Machine-learning estimates, not calculations

At the surrogate HSE06 level, B on Ca's site next to interstitial Ca in fluorite CaF2 shows a binding energy of the complex formed via B_Ca(+1) + Ca_i(+2) → B_Ca–Ca_i(+3) of 0.07 eV. At the ML-HSE06 level, Na interstitial [+1] in Y2O3 (space group Ia-3) (bixbyite) shows an energy barrier for diffusion (excluding formation) of 1.24 eV. According to ML-HSE06, Nb at a site normally held by Al paired with Ca occupying one Al site at nearest-neighbour distance in α-Al2O3 (space group R-3c) (remark: shallow levels aren't counted) has a -2/-3 ionization level above the VBM of 8.09 eV. At the ML-predicted HSE06 level, an As_N substitution paired with Zr at an Al site in wurtzite AlN (remark: shallow levels aren't counted) shows a 0/-1 thermodynamic level (from VBM) of 4.97 eV. At the ML-estimated HSE06 level, Sn on Ga's site next to interstitial Mn in β-Ga2O3 (space group C2/m) shows a binding energy associated with Sn_Ga(+1) + Mn_i(+3) → Sn_Ga–Mn_i(+4) of -1.26 eV. At the ML-predicted HSE level, a vanadium-on-Si substitution paired with an In-on-Si substitution in 4H-silicon carbide (space group P63mc) shows an E_bind ((In_Si-vanadium_Si)^2- formed from In_Si^- + vanadium_Si^-, positive = bound) of -0.42 eV. At the ML-HSE06 level, Zn substituting for Ga beside Hf substituting for Ga in InGaZnO4 (space group P2/m) (an ordered alloy) (remark: shallow levels aren't counted) shows a ε(+1/0) referenced to the valence band edge of 0.27 eV. According to estimated HSE06, the nearest-neighbour pair of Ga at a site normally held by Si and Si occupying one N site in β-Si3N4 (remark: shallow levels aren't counted) has a E(+3/+2) − E_VBM of 0.38 eV. At the estimated HSE06 level, N at an interstitial site as a nearest neighbour of Nb at a site normally held by Sn in rutile SnO2 (space group P42/mnm) shows a E_B (neutral) of 1.65 eV. According to estimated HSE06, the nearest-neighbour configuration of Na substituting for Ga and one Zn atom in place of a host Ga atom in zinc-blende GaAs (remark: shallow levels aren't counted) has a thermodynamic -1/-2 level above the valence band of 0.41 eV. At the surrogate HSE06 level, an extra, interstitial oxygen atom beside carbon at a zirconium site in monoclinic ZrO2 shows a binding energy of the complex formed via C_Zr(+1) + O_i(+2) → C_Zr–O_i(+3) of 0.94 eV. According to ML-estimated HSE06, the S_O substitutional defect as a nearest neighbour of one Si atom in place of a host O atom in wurtzite ZnO (space group P63mc) has a complex binding energy, S_O(0) + Si_O(+1) → S_O–Si_O(+1) of 0.74 eV.